Output of a DFT surrogate for real and hypothetical materials (not calculations).

When AuHf8Ga4Te8 (space group R-3m) is calculated with ML-r2SCAN, quasi-harmonic to first order, the mean linear thermal expansion at 300 K by r2SCAN is 11.4 10⁻⁶/K. When a Sb dopant on a Ge site (SbGe) in ZrGeO3 (space group I4/m) (at the allowed chemical potentials that minimize its formation energy) is calculated with ML-r2SCAN with HSE06 band edges (remark: further charges may be stable), the formation energy with Fermi level in mid gap is 0.80 eV. When amorphous K81Ge19 oxide is calculated with ML-r2SCAN+rVV10 (remark: a learned potential made the glass), the formation energy is -1.87 eV/atom. We ran ML-DFT (r2SCAN) on ZrBe4Nb4Si3B (space group P6/mmm) and found that its bulk modulus is 183 GPa. We ran ML-r2SCAN+rVV10 with HSE06 band edges on a Ru(0001) contact to ML GaS (remark: this method failed a lab check) and found that its electron barrier is 0.82 eV. When Nb3CuSb2 (space group Cmmm) is calculated with ML-DFT (r2SCAN), the plasma frequency is 3.13 eV. We ran ML-r2SCAN+rVV10 on C7H6N2S2 (space group P21/c) and found that its predicted band gap is 2.52 eV. When an AuIn2(111) contact to ML phosphorene is calculated with ML-r2SCAN+rVV10 with HSE06 band edges (remark: this method failed a lab check), the electron barrier is 0.37 eV. We ran ML-r2SCAN with HSE06's shift on glassy Al0.62Ge0.33La0.05Ox (remark: a learned potential made the glass; this method failed a lab check) and found that its predicted Tauc gap is 5.03 eV. When a VN(100) contact to ML α-In2Se3 (tetrahedral In down) is calculated with ML-r2SCAN+rVV10 with HSE06 band edges (remark: this method failed a lab check), the electron barrier is 0.04 eV. When the (21-31) surface of ErMgGa (space group P-62m) is calculated with ML-DFT (PBEsol), the surface energy is 1.39 J/m². We ran ML-DFT (PBEsol) on Hf3Ga (space group P6_3/mmc) and found that its bulk modulus is 121 GPa.